Estimated by a model fitted to DFT

{"compound": "diamond cubic Si", "system": "complex of Pd on the Si sublattice and one Cr atom in an interstitial position at nearest-neighbour separation", "method": "ML-estimated HSE06", "fixed-charge binding energy (q = +1) [eV]": 0.86}
{"compound": "β-Ga2O3", "system": "La substituting for Ga as a nearest neighbour of one Be atom in place of a host Ga atom", "method": "ML-predicted HSE06", "remark": "shallow levels aren't counted", "ε(+1/0) above the valence band maximum [eV]": 1.01}